These calculated values have been blurred a little, so none is exact.

Result for substitutional Al on Ge site 3 of plane 5, with 3 Ge and 1 Si nearest neighbors, in sample 9 of an amorphous Ti₀.₅₀(Si,Ge)0.50 contact to Si₀.₅Ge₀.₅, approximate r2SCAN (VASP, relaxed, k points: 4) level, segregation energy from the bulk: about -0.23 eV.
At the approximate r2SCAN (Ansatz, on VASP's structure) level, the segregation energy from the bulk for phosphorus incorporated in the film on the silicon site surrounded by 4 titanium and 1 silicon atoms (site 1) in sample 1 of silicon contacted with amorphous Ti₀.₅₀Si₀.₅₀ is about -1.2 eV.
Q: What is the approximate r2SCAN (VASP, unrelaxed) segregation energy from the bulk for arsenic replacing silicon at site 1 (surrounded by 2 Ge and 2 Si) in atomic layer 1 of sample 2 of an amorphous Ti₀.₃₃(Si,Ge)0.67 contact on Si₀.₅Ge₀.₅? A: -1.03 eV.
Approximate HSE06 (VASP, unrelaxed) predicts the segregation energy from the bulk for Si-site Al at the junction of amorphous Ti₀.₅₀Si₀.₅₀ with Si (sample no. 23, layer 1, site no. 1, local environment: 1 Ti, 4 Si) to be -1.06 eV.
Approximate r2SCAN (Ansatz, unrelaxed) puts the segregation energy from the bulk for Si-site S at the junction of amorphous Ti₀.₅₀Si₀.₅₀ with Si (sample no. 11, layer 2, site no. 1, local environment: 1 Ti, 4 Si) at about -0.80 eV.
The short answer is that the approximate r2SCAN (VASP, relaxed) segregation energy from the bulk for Ga for Si in plane 2 (site 1, with 1 Ge and 3 Si as neighbours) at a contact of amorphous Ti0.62(Si,Ge)0.38 on Si0.5Ge0.5, sample 3 is about -0.26 eV.
We report the approximate r2SCAN (Ansatz, on VASP's structure) segregation energy from the bulk for indium incorporated in the film on the silicon site surrounded by 6 titanium and 2 silicon atoms (site 4) in sample 15 of silicon contacted with amorphous Ti₀.₅₀Si₀.₅₀ as -1.55 eV.
If approximate r2SCAN (Ansatz, on VASP's structure) is used for Se for Si in plane 2 (site 2, with 4 Si as neighbours) at a contact of amorphous Ni0.50Si0.50 on Si, sample 4, the resulting segregation energy from the bulk is -1.63 eV.
The predicted segregation energy from the bulk for As_Ge at the a-Ti₀.₅₀Ge₀.₅₀/Ge contact (plane 3, site 1, 4 Ge neighbours, sample 2), using approximate HSE06 + SOC, is about -0.84 eV.
For a system consisting of the indium interstitial at site 2 (2 Ti and 7 Si neighbours) in an amorphous Ti₀.₅₀Si₀.₅₀ contact layer on silicon (sample 10), the approximate r2SCAN (VASP, relaxed, spin orbit: False) segregation energy from the bulk is -0.66 eV.
The entry for In in a void of the film (site 2, with 1 Ti and 6 Si as neighbours) at a contact of amorphous Ti0.50Si0.50 on Si, sample 4 records the approximate r2SCAN (VASP, relaxed, spin orbit: False) segregation energy from the bulk as -0.9 eV.
Property: segregation energy from the bulk; system: Si-site Se at the junction of amorphous Ti₀.₅₀Si₀.₅₀ with Si (sample no. 14, layer 1, site no. 3, local environment: 4 Ti, 2 Si); approximate r2SCAN (VASP, relaxed, force limit: 0.01) value: about -1.37 eV.
Our approximate r2SCAN (VASP, relaxed) estimate of the segregation energy from the bulk for wide sample 9 of the contact of amorphous Ti₀.₅₀(Si,Ge)0.50 on Si₀.₅Ge₀.₅ with Ge replaced by C at plane 2, site 5 (3 Ge and 1 Si neighbours) is 0.60 eV.
The approximate r2SCAN (Ansatz, unrelaxed, spin orbit: False) segregation energy from the bulk for Sb for Si in plane 1 (site 1, with 3 Ti and 3 Si as neighbours) at a contact of amorphous Ti0.50Si0.50 on Si, sample 11 is about -1.24 eV.
What does approximate HSE06 + SOC give for the segregation energy from the bulk of substitutional Ga on Ge site 3 of plane 2, with 2 Ge and 2 Si nearest neighbors, in sample 2 of an amorphous Ti₀.₃₃(Si,Ge)0.67 contact to Si₀.₅Ge₀.₅? -0.16 eV.
Approximate HSE06 + SOC predicts the segregation energy from the bulk for B for Si in plane 3 (site 2, with 2 Ge and 2 Si as neighbours) at a contact of amorphous Ti0.62(Si,Ge)0.38 on Si0.5Ge0.5, sample 1 to be -0.41 eV.
Density functional theory with approximate r2SCAN (Ansatz, unrelaxed, k points: 4) puts the segregation energy from the bulk for the Ga impurity occupying Si site 2 in atomic plane 2 of an amorphous Ti₀.₅₀(Si,Ge)0.50 contact to Si₀.₅Ge₀.₅ (sample 2, neighbouring atoms: 1 Ti, 2 Ge and 2 Si) at about -0.7 eV.
